Approximate values: calculated results with some random noise added.

According to approximate r2SCAN, the transition level above valence band (-1/-2) for the Mg–Mg complex (Mg_Ga–Mg_Ga) in GaN equals about -0.13 eV.
We report the approximate HSE06 transition level above valence band (-1/-2) for the F–Hf complex (F_O–Hf_Y) in C-type Y2O3 as about 5.52 eV.
Approximate r2SCAN puts the transition level above valence band (+1/0) for Ti on Hf's site next to Y on Hf's site in HfZrO4 (Pc, an ordered alloy) (remark: the host may rearrange around Ti_Hf–Y_Hf(+1)) at -0.13 eV.
With approximate HSE06, the transition level above valence band (+2/+1) for the N–N complex (N_C–N_i) in 4H-SiC is about 0.1 eV.
With exchange and correlation described by approximate r2SCAN, the transition level above valence band (0/-3) for an Y vacancy defect (v_Y) in cubic Y2O3 (Ia-3) is about 1.2 eV.
For the transition level above valence band (+5/+4) for the N–Y complex (N_O–Y_La) in A-La2O3 (remark: the host may rearrange around N_O–Y_La(+5); N_O–Y_La(+5) may not be converged; the host may rearrange around N_O–Y_La(+4)), the approximate PBE0 value is about 1.6 eV.
In approximate HSE06, the transition level above valence band (+1/0) associated with the C–Na complex (C_Si–Na_i) in α-quartz SiO2 (P3_221) (remark: C_Si–Na_i can rearrange into a lower defect) is about 5.59 eV.
For the transition level above valence band (-3/-4) of the Zn–vacancy complex (Zn_Ga–v_Ga) in InGaZnO4 (P2/m, ordered mixed crystal) (remark: Zn_Ga–v_Ga(-4) may not be converged), approximate HSE06 yields about 2.92 eV.
We consider the Li–F complex (Li_Zn–F_i) in InGaZnO4 (P2/m, ordered mixed crystal) (remark: Li_Zn–F_i(0) can rearrange into a lower defect; Li_Zn–F_i can rearrange into a lower defect), for which the approximate PBE0 transition level above valence band (0/-1) is 1.37 eV.
Next is the O–O complex (O_N–O_N) in beta-Si3N4 (remark: the host may rearrange around O_N–O_N(-2)), where approximate PBE0 puts the transition level above valence band (0/-2) at about 3.9 eV.
For the N–Si complex (N_O–Si_Ga) in InGaZnO4 (P2/m, ordered mixed crystal), we find the approximate HSE06 transition level above valence band (+1/0) to be 1.37 eV.
In this work, the transition level above valence band (-1/-2) for the Hf–Si complex (Hf_Si–Si_N) in beta-Si3N4 at the approximate r2SCAN level is 3.54 eV.
The approximate r2SCAN value of the transition level above valence band (+1/0) for the La–Mg complex (La_Hf–Mg_Hf) in HfZrO4 (Pc, ordered mixed crystal) (remark: the host may rearrange around La_Hf–Mg_Hf(+1)) is 0.41 eV.
Here the transition level above valence band (+2/+1) for the S–vacancy complex (S_N–v_N) in BN (F-43m) (remark: S_N–v_N can rearrange into a lower defect) is given by approximate PBE0 as 3.91 eV.
The approximate r2SCAN data give the transition level above valence band (-1/-2) for the F–Hf complex (F_O–Hf_Y) in cubic Y2O3 (Ia-3) as about 5.28 eV.
Method: approximate PBE0; property: transition level above valence band (+1/-1); structure: the F–Si complex (F_O–Si_Ge) in alpha-quartz GeO2 (P3_121) (remark: F_O–Si_Ge(-1) has rearranged away from the named sites); value: 4.77 eV.
